Values estimated by a neural network for real and hypothetical materials (not first-principles results).

At the ML-r²SCAN level, La₄Ce₃YN₈ (R3̄m) shows an estimated bandgap energy of 0.00 eV. According to ML-r²SCAN with HSE06 band edges, Li_Zn in SrCaZnP₂ (Cmc2₁) (remark: further charges may be stable) has a (0/−) acceptor level above the valence band of 0.01 eV. At the ML model of the study of a defect (r²SCAN, against HSE06's band edges) level, Agᵢ in Be₂Ge₂SbAs₃ (C2) (remark: further charges may be stable) shows a defect formation energy for a midgap Fermi level, minimized over the allowed atomic chemical potentials of 2.13 eV. According to ML-r²SCAN+rVV10 with HSE06 band edges, monolayer MoSSe (Se side down) on TaC(100) (remark: this method failed a lab check) has an n-SBH of 0.38 eV. At the ML-r²SCAN+rVV10 level, K₄AtBr₃ (Cmmm) shows an effective mass of electrons of 0.35 m_e. At the ML-r²SCAN+rVV10 with HSE06 band edges level, cubic NaF(100)/trigonal CaCd₂Sb₂(0001) shows a valence-band offset (NaF minus CaCd₂Sb₂) of -5.71 eV. According to ML-r²SCAN+rVV10 with HSE06 band edges, monolayer PbI2 on CoSi2(111) (remark: this method failed a lab check) has an n-SBH of 0.74 eV. According to ML-HSE06, FrAg₂I₃ (Immm) has an estimated bandgap energy of 2.91 eV. At the ML-r²SCAN level, the Li₄Ca₃ZnO₆(010) surface (Cc) shows a surface energy σ of 1.07 J/m2. According to ML-r²SCAN+rVV10, YMg₃AsSb₂ (P2₁/m) has an E_f of -0.82 eV/atom. At the ML-r²SCAN+rVV10 with HSE06 band edges level, TiN(001) on YTaO4(010) (M′-fergusonite structure) shows an n-SBH of 0.55 eV. According to ML-r²SCAN+rVV10, Ta₀.₇₇Al₀.₁Zr₀.₀₈Nb₀.₀₅O₂.₃₆ glass (remark: a learned potential made the glass) has a ρ of 6.90 g/cm3. According to ML-r²SCAN with HSE06's shift, amorphous Ag17Ga24Se59 (remark: a learned potential made the glass; this method failed a lab check) has an estimated Tauc bandgap Eg of 1.28 eV. According to ML-r²SCAN+rVV10, Si₀.₄₆Te₀.₀₉Se₀.₄₅ glass (remark: a learned potential made the glass) has an energy of formation ΔEf of -0.22 eV/atom. According to ML-r²SCAN, ZnHf2O5 (P21/c) has a mh* of 2.53 m_e. At the ML-r²SCAN level, a Sc contact to Ga₂AsP(001) shows an interfacial energy σ of -3.29 J/m2. According to ML-r²SCAN, the Ba₂₄MgHf₅O₃₆(101̄) surface (P1̄) has a surface energy σ of 0.62 J/m2. According to ML-r²SCAN, the SrLa₄P₅(110) surface (Immm) has a surface energy σ of 0.64 J/m2. According to ML-r²SCAN on a learned potential's paths, Ag vacancy migration in AgThNTe (P4/nmm) (ion charge: 3, path: the easiest) has a migration energy barrier of 0.29 eV. At the ML-r²SCANh level, Tl4Sn2RuPt2O9 (I4/mmm) (remark: without LO-TO splitting) shows a maximum zone-center phonon frequency (no LO-TO splitting) of 710 1/cm. According to ML-r²SCAN+U and HSE06, Sr3V6Te14P12S28 (Pca21) has an electronic contribution to the dielectric constant of 6.49. At the ML-r²SCAN+rVV10 level, K₂TiBr₄F₂ (C2/m) shows an effective mass of electrons of 3.5 m_e. At the ML-HSE06 level, KHf₃Ta₁₈C₁₅ (P4/mmm) shows an estimated bandgap energy of 0.00 eV. At the ML-r²SCAN level, Ge₂O₃ (C2/m) shows an E_f of -1.55 eV/atom. According to ML-r²SCAN, amorphous Si81Ge19 oxynitride with 56% N (remark: a learned potential made the glass) has a static relative permittivity of 7.09. According to ML-r²SCAN, the interface between crystalline Ta₃HfN₄ and SiO₂ (remark: a learned potential made the glass; this method failed a lab check) has an EWF of 4.65 eV. According to an ML model of a dielectric-dependent hybrid + spin-orbit coupling, the β-Al₀.₅In₀.₂₅Ga₁.₂₅O₃/β-Ga₁.₅Al₀.₅O₃ heterojunction (substrate: β-Al₁.₅Ga₀.₅O₃(2̄01)) (remark: this method failed a lab check) has a valence-band offset (β-Al₀.₅In₀.₂₅Ga₁.₂₅O₃ minus β-Al₀.₅Ga₁.₅O₃) of 0.25 eV. At the ML-r²SCAN+U level, the MnFe₃Ge₃F₁₅(011̄2) surface (P3̄c1) (from the bulk band edges) shows an IP of 5.44 eV. According to ML-r²SCAN+rVV10, the MnCo₂B(130) surface (Immm) has a surface energy σ of 2.61 J/m2. According to ML-r²SCAN with HSE06 band edges, Cl_O in Dy₂O₃ (C2/m) (in the growth limit that most favours this defect) (remark: further charges may be stable) has a ΔHf (EF = E_VBM + Eg/2) of -0.07 eV. According to ML-r²SCAN, La₆Rh₂IrN (R3) has a ρ(300 K) of 141 uOhm cm. According to ML-r²SCAN on a learned potential's paths, C vacancy migration in ZrC (Fm3̄m) (path: the easiest) has a migration energy barrier of 4.24 eV.